1. AuGa/H-terminated diamond(110): ML-r2SCAN with HSE06 band edges (remark: this method failed a lab check) n-type Schottky barrier 4.9 eV
2. Fe5Si3/ZnO(000-1): ML-r2SCAN with HSE06 band edges (remark: this method failed a lab check) n-type Schottky barrier -0.2 eV
3. PdCu/N-terminated diamond(100): ML-r2SCAN with HSE06 band edges (remark: this method failed a lab check) n-type Schottky barrier 3.3 eV
4. Sc5Sn3/H-terminated diamond(110): ML-r2SCAN with HSE06 band edges (remark: this method failed a lab check) n-type Schottky barrier 4.8 eV
5. VP/SiGe(100): ML-r2SCAN with HSE06 band edges (remark: this method failed a lab check) n-type Schottky barrier 0.7 eV
6. Mo2S3/4H-SiC(000-1): ML-r2SCAN with HSE06 band edges (remark: this method failed a lab check) n-type Schottky barrier 1.7 eV
7. Ti3Pd5/AlP(110): ML-r2SCAN with HSE06 band edges (remark: this method failed a lab check) n-type Schottky barrier 0.7 eV
8. NiAl on Si(111): ML-r2SCAN with HSE06 band edges (remark: this method failed a lab check) n-type Schottky barrier 0.5 eV
9. ZrNi3/Si(111): ML-r2SCAN with HSE06 band edges (remark: this method failed a lab check) n-type Schottky barrier 0.4 eV
10. PtSn/Si(110), with interfacial Sc: ML-r2SCAN with HSE06 band edges (remark: this method failed a lab check) n-type Schottky barrier 0.6 eV
11. Co/4H-SiC(000-1): ML-r2SCAN with HSE06 band edges (remark: this method failed a lab check) n-type Schottky barrier 1.4 eV
12. Rh2Sn on c-BN(001): ML-r2SCAN with HSE06 band edges (remark: this method failed a lab check) n-type Schottky barrier 3.7 eV